Q: What does ML-r2SCAN+rVV10 give for Sr9GeP8 (P-1)?
A: The formation energy per atom is -1.24 eV per atom.

Q: What does ML-r2SCAN+rVV10 give for CsMgZnCl5 (C2/c)?
A: The formation energy per atom is -1.98 eV per atom.

Task: estimate the ML-r²SCAN result for Cr5As3 (Pnma).
Answer: formation energy per atom -0.20 eV per atom

Task: estimate the ML-r²SCAN result for Li6ScO8Cl (Fm-3m).
Answer: formation energy per atom -1.86 eV per atom

Q: What does ML-r²SCAN give for CaCu3Dy (P21/m)?
A: The formation energy per atom is -0.15 eV per atom.

Q: What does ML-HSE06+D3 give for CdSnAs2 (I-42d)?
A: The formation energy per atom is -0.14 eV per atom.

Q: What does ML-r²SCAN give for ZrTi2Ru (P4/mmm)?
A: The formation energy per atom is -0.37 eV per atom.

Task: estimate the ML-r²SCAN result for NiIr4 (I-43m).
Answer: formation energy per atom 0.10 eV per atom